Machine-learning estimates for known or invented materials.

When the junction between In0.1875Al0.75Ga0.0625As0.375P0.625 and InxGa1−xP (x = 0.4375), strained to InP (001) is calculated with ML-HSE06+SOC (remark: this method failed a lab check), the hole barrier from the first layer into the second is -0.2 eV. When a-In10Ge22Te22Se46 is calculated with ML-r²SCAN (remark: a learned potential made the glass), the static dielectric constant is 15.